Task: estimate the ML-r2SCAN+rVV10 result for Cs2Se4O (P21/c).
Answer: formation energy -0.9 eV per atom